Estimates for ideal, clean interfaces

cubic NdS(100) grown on cubic Ar(100) was studied in estimated r²SCAN+rVV10 (remark: this method failed a lab check: work of separation), where its work of separation equals 0.2 J/m^2. cubic ScAl3(111) grown on orthorhombic ScAlN2(100) [wurtzite (11-20)] was studied in estimated r²SCAN+rVV10 (remark: this method failed a lab check: work of separation), where its work of separation equals 2.1 J/m^2. cubic Cs2SnCl6(100) grown on tetragonal CaZnF4(001) was studied in estimated r²SCAN+rVV10, where its work of separation equals 0.2 J/m^2. cubic Cs2GeF6(110) grown on rhombohedral RbYS2(10-14) was studied in estimated r²SCAN+rVV10, where its work of separation equals 0.4 J/m^2.